Formula  Symmetry  System  Functional  Remark  Result
Ga4Sb3As  P3m1  (0001)-oriented surface  ML-r2SCAN+rVV10  -  γ_surf 0.77 J m⁻²
Mo2Sb3P2  P1  -  ML-r2SCAN meta-GGA  -  αV/3 at 300 K 7.8 ppm/K
K2PtAl3O6  I4/mmm  -  ML-r2SCAN meta-GGA  -  formation energy from the elements -2.49 eV per atom
NaAg4F7  P1  (100) surface, from the bulk band edges  ML-r2SCAN meta-GGA  -  ionization potential 6.78 eV
Cd4OS3  Pmn2_1  Br dopant on a S site, under the most favorable growth conditions for the defect  ML-r2SCAN with HSE06 band edges  further charges may be stable  defect formation energy at mid-gap -0.66 eV
Si7S17  Fdd2  -  ML-r2SCAN+rVV10  -  predicted band gap 2.81 eV
Zr6FeAl2 on 4H-SiC(000-1)  -  -  ML-r2SCAN with HSE06 band edges  this method failed a lab check  n-type Schottky barrier 1.31 eV
Tm2Ga2Al  P4/mbm  (310) surface  ML-r2SCAN meta-GGA  -  γ_surf 1.38 J m⁻²
TiH2 on Ge(110)  -  -  ML-r2SCAN meta-GGA  -  energy per unit interface area 1.08 J m⁻²
AgNa2BiI6  C2  -  ML-r2SCAN+rVV10  -  predicted band gap 2.42 eV
Ac13Lu3O24  C2  -  ML-HSE06 hybrid DFT  -  predicted band gap 4.37 eV
Rb2KGaBi2  Ibam  temperature: 300  ML-r2SCAN+rVV10  -  mean κ_lat at 300 K with no phonon–isotope scattering (r2SCAN phonon BTE) 0.72 W/mK